Surrogate-model predictions

orthorhombic Fe3C (010)/tetragonal YPO4 (110) interface by estimated r²SCAN+rVV10 (remark: this method failed a lab check: work of separation) → W_sep 0.9 J m-2
body-centered cubic Ta (110)/hexagonal Ru (10-10) interface by estimated r²SCAN+rVV10 → W_sep 6.2 J m-2
tetragonal MoB (001)/cubic LaSn3 (110) interface by estimated r²SCAN+rVV10 → W_sep 2.1 J m-2
In(101) on ZrSi(111) (FeB structure) by estimated r²SCAN+rVV10 (remark: this method has passed no lab check, and failed one on pairs that react) → W_sep 1.6 J m-2
hexagonal Ru (10-10)/hexagonal Na3Sb (0001) interface by estimated r²SCAN+rVV10 (remark: this method failed a lab check: work of separation) → W_sep 1.5 J m-2
cubic Si (100)/orthorhombic HfGeTe4 (010) interface by estimated r²SCAN+rVV10 → W_sep 1 J m-2
Ti(0001) on TiSi2(111) (C54 structure) by estimated r²SCAN+rVV10 (remark: this method has passed no lab check, and failed one on pairs that react) → W_sep 3.9 J m-2
I4/mcm Ta2B(101) on Pbcn W2C(010) by estimated r²SCAN+rVV10 → W_sep 5.2 J m-2
face-centered cubic Pd (110)/Cu3Au-type HfIr3 (111) interface by estimated r²SCAN+rVV10 → W_sep 4.1 J m-2
hexagonal Zr (10-10)/hexagonal MoTe2 (0001) interface by estimated r²SCAN+rVV10 (remark: this method failed a lab check: work of separation) → W_sep 1.4 J m-2
Pnma TiSi(210) on Pbam Pb3O4(100) by estimated r²SCAN+rVV10 (remark: this method failed a lab check: work of separation) → W_sep 2.7 J m-2
orthorhombic GeF2 (101)/hexagonal BN (0001) interface by estimated r²SCAN+rVV10 → W_sep 0.2 J m-2